Estimated by a model fitted to DFT

{"compound": "GaSb", "system": "nitrogen–silicon defect pair (N_Sb–Si_Sb)", "method": "surrogate HSE06", "binding energy (positive if they attract) (between neutral defects) [eV]": -0.09}
{"compound": "wurtzite GaN", "space_group": "P63mc", "system": "Zn on Ga's site next to interstitial Na", "method": "surrogate HSE06", "binding energy (positive if they attract) (Zn_Ga(-1) + Na_i(+1) → Zn_Ga–Na_i(0)) [eV]": 0.71}
{"compound": "alpha-CaF2", "system": "chromium–copper defect pair (Cr_i–Cu_i)", "method": "ML-HSE06", "binding energy (positive if they attract) (Cr_i(-1) + Cu_i(-1) → Cr_i–Cu_i(-2)) [eV]": 0.12}
{"compound": "diamond (C)", "system": "fluorine–potassium defect pair (F_i–K_i)", "method": "ML-predicted HSE06", "binding energy (positive if they attract) (F_i(-1) + K_i(+1) → F_i–K_i(0)) [eV]": 1.59}
{"compound": "monoclinic HfO2", "space_group": "P2_1/c", "system": "copper–potassium defect pair (Cu_Hf–K_i)", "method": "surrogate HSE06", "binding energy (positive if they attract) (between neutral defects) [eV]": 5.87}
{"compound": "rutile GeO2", "space_group": "P4_2/mnm", "system": "carbon–cobalt defect pair (C_i–Co_i)", "method": "surrogate HSE06", "binding energy (positive if they attract) (between neutral defects) [eV]": 1.42}
{"compound": "diamond cubic Si", "space_group": "Fd-3m", "system": "Ag on Si's site next to Ga on Si's site", "method": "estimated HSE06", "binding energy (positive if they attract) (between neutral defects) [eV]": 1.33}
{"compound": "alpha-Al2O3", "system": "sodium–vacancy defect pair (Na_Al–V_O)", "method": "ML-estimated HSE06", "binding energy (positive if they attract) (between neutral defects) [eV]": 7.97}
{"compound": "Ge", "system": "arsenic–chromium defect pair (As_Ge–Cr_i)", "method": "ML-HSE06", "binding energy (positive if they attract) (As_Ge(+1) + Cr_i(+1) → As_Ge–Cr_i(+2)) [eV]": -0.18}
{"compound": "Si2N2O", "space_group": "Cmc21", "system": "Al on Si's site next to Zn on Si's site", "method": "estimated HSE06", "binding energy (positive if they attract) (Al_Si(-1) + Zn_Si(-1) → Al_Si–Zn_Si(-2)) [eV]": -0.4}
{"compound": "HfZrO4", "space_group": "Pc", "system": "calcium–tantalum defect pair (Ca_Hf–Ta_Hf), ordered mixed crystal", "method": "estimated HSE06", "binding energy (positive if they attract) (Ca_Hf(0) + Ta_Hf(+1) → Ca_Hf–Ta_Hf(+1)) [eV]": 0.22}
{"compound": "wurtzite ZnO", "space_group": "P63mc", "system": "Mg on Zn's site next to interstitial F", "method": "ML-HSE06", "binding energy (positive if they attract) (Mg_Zn(0) + F_i(+1) → Mg_Zn–F_i(+1)) [eV]": 0.23}
{"compound": "zircon (ZrSiO4)", "system": "magnesium–magnesium defect pair (Mg_Si–Mg_Si)", "method": "ML-predicted HSE06", "binding energy (positive if they attract) (Mg_Si(0) + Mg_Si(0) → Mg_Si–Mg_Si(0)) [eV]": 1.91}
{"compound": "beta-Ga2O3", "system": "selenium–gallium defect pair (Se_O–Ga_i)", "method": "estimated HSE06", "binding energy (positive if they attract) (Se_O(0) + Ga_i(+3) → Se_O–Ga_i(+3)) [eV]": 0.37}
{"compound": "c-BN", "system": "titanium–hydrogen defect pair (Ti_B–H_i)", "method": "ML-HSE06", "binding energy (positive if they attract) (Fermi level at the conduction band's bottom) [eV]": 1.01}
{"compound": "anatase TiO2", "space_group": "I41/amd", "system": "Si on Ti's site next to interstitial Cr", "method": "surrogate HSE06", "binding energy (positive if they attract) (between neutral defects) [eV]": 0.39}
{"compound": "alpha-quartz SiO2", "space_group": "P3221", "system": "F on O's site next to Re on Si's site", "method": "surrogate HSE06", "binding energy (positive if they attract) (F_O(+1) + Re_Si(0) → F_O–Re_Si(+1)) [eV]": 1.08}
{"compound": "cubic In2O3", "system": "tin–copper defect pair (Sn_In–Cu_i)", "method": "ML-HSE06", "binding energy (positive if they attract) (Sn_In(+1) + Cu_i(+2) → Sn_In–Cu_i(+3)) [eV]": -0.75}
{"compound": "cubic BAs", "system": "fluorine–yttrium defect pair (F_As–Y_B)", "method": "ML-predicted HSE06", "binding energy (positive if they attract) (between neutral defects) [eV]": 2.18}
{"compound": "zinc-blende GaAs", "space_group": "F-43m", "system": "interstitial K next to interstitial N", "method": "surrogate HSE06", "binding energy (positive if they attract) (K_i(+1) + N_i(-1) → K_i–N_i(0)) [eV]": 0.79}
{"compound": "AlN", "system": "iron–vacancy defect pair (Fe_Al–V_Al)", "method": "estimated HSE06", "binding energy (positive if they attract) (Fe_Al(0) + v_Al(0) → Fe_Al–v_Al(0)) [eV]": 0.27}
{"compound": "β-Si3N4", "space_group": "P63/m", "system": "Ag on Si's site next to P on Si's site", "method": "surrogate HSE06", "binding energy (positive if they attract) (Ag_Si(0) + P_Si(+1) → Ag_Si–P_Si(+1)) [eV]": 0.6}
{"compound": "monoclinic ZrO2", "space_group": "P2_1/c", "system": "niobium–niobium defect pair (Nb_Zr–Nb_Zr)", "method": "ML-estimated HSE06", "binding energy (positive if they attract) (between neutral defects) [eV]": 0.12}
{"compound": "4H-SiC", "space_group": "P6_3mc", "system": "iodine–antimony defect pair (I_C–Sb_C)", "method": "estimated HSE06", "binding energy (positive if they attract) (I_C(+2) + Sb_C(+1) → I_C–Sb_C(+3)) [eV]": -0.87}